Estimates for ideal, clean interfaces

| Compound | Method | Remark | Work of separation [J m-2] |
|---|---|---|---|
| MgCu2(100)/ScAlO3(100) | ML-predicted r2SCAN+rVV10 | this method failed a lab check: work of separation | 1.58 |
| MnPd(001)/CdCl2(0001) | ML-predicted r2SCAN+rVV10 | this method failed a lab check: work of separation | 0.75 |
| Nb2GaC(0001)/BaMg2P2(0001) | ML-predicted r2SCAN+rVV10 | this method failed a lab check: work of separation | 2.02 |
| Ccce AuSn4(010) on Pa-3 PdSb2(100) | ML-predicted r2SCAN+rVV10 | - | 0.92 |
| P-6m2 GaSe(0001) on Pnma YF3(101) | ML-predicted r2SCAN+rVV10 | - | 0.26 |
| TiC(100)/SrMg2As2(10-11) | ML-predicted r2SCAN+rVV10 | this method failed a lab check: work of separation | 0.7 |
| Ca(001)/rhombohedral perovskite-type LaAlO3(10−10) | ML-predicted r2SCAN+rVV10 | this method failed a lab check: a work of adhesion's change between two substrates | 1.13 |
| P-6m2 NbN(10-10) on R-3 Te4O9(0001) | ML-predicted r2SCAN+rVV10 | this method failed a lab check: work of separation | 0.44 |